Approximate values from a learned model for known or invented materials (not first-principles results):

| compound | space group | functional | remark | predicted band gap with spin-orbit coupling [eV] |
|---|---|---|---|---|
| Sm₃Mg₂Sb₃O₁₄ | R3̄m, rhombohedral | ML-r²SCAN | 4f levels left out | 3.58 |
| Pb₁₈Ti₅RuO₃₆ | Cm, monoclinic | ML-HSE | - | 1.58 |
| AcZn2AsN4 | I-42m | ML-r²SCAN | - | 1.58 |
| RbFeClO₆ | P312, trigonal | ML-HSE | - | 1.48 |